Machine-learning estimates, not calculations

We ran ML-estimated r2SCAN+rVV10 on HfO2 (110) [Pca21]/RbLaS2 (10-14) [R-3m] and found that its work of separation is 0.95 J/m².